Formula, Space group, Case, Functional, Remark, Result
ZrB12–Si(111) interface, -, -, ML-r2SCAN with HSE06 band edges, this method failed a lab check, n-type barrier height 0.41 eV
pyrochlore cadmium pyroantimonate, -, -, ML-GW (G0W0@r2SCAN), -, estimated energy band gap 2.69 eV
CaAg on SiGe(110), -, -, ML-r2SCAN with HSE06 band edges, this method failed a lab check, n-type barrier height 0.67 eV
Rb2AuH3, C2/c, "N on H's site, in the growth that favours it most", ML-r2SCAN+rVV10 with HSE06 band edges, further charges may be stable, formation energy (E_F = E_g/2) 2.12 eV
Ti3C2Cl2/WSSe monolayer (S side down), -, -, ML-r2SCAN+rVV10 with HSE06 band edges, this method failed a lab check, n-type barrier height 0.62 eV
amorphous Hf0.8Y0.2O1.63N0.18 on 4H-SiC, -, -, ML-r2SCAN with hybrid band edges, a learned potential made the glass; this method failed a lab check, conduction band lineup (Hf0.8Y0.2O1.63N0.18 measured from 4H-SiC) 0.53 eV
monoclinic Rb2Ag4S3, C2/m, Cl-for-S substitution, ML-r2SCAN with HSE06 band edges, further charges may be stable, trap level E_t − E_v (1+/0) 0.88 eV
a-Sb49Ge3Te38S10, -, -, ML-r2SCAN+rVV10, a learned potential made the glass, mass density (ρ) 5.67 g/cm³
orthorhombic EuAl2Pb2Se2S4, Fddd, "Al diffusion via vacancies, ion charge: 2, path: the easiest", ML-HSE06 on a learned potential's paths, -, diffusion barrier 1.27 eV
interface of InP with Hg0.25Zn0.625Cd0.125S0.5Te0.5 (substrate: GaSb(110)), -, -, ML-HSE06+SOC, this method failed a lab check, valence band lineup (InP measured from Hg0.25Zn0.625Cd0.125S0.5Te0.5) -0.04 eV
rhombohedral Ca6Ho3Nb3Co5O24, R3, -, ML-DFT (r2SCAN), -, high-frequency dielectric constant ε_∞ (r2SCAN) 5.41
rhombohedral lanthanum vanadium trioxide (LaVO3), R32, -, ML-PBEsol+U, -, high-frequency dielectric constant 6.75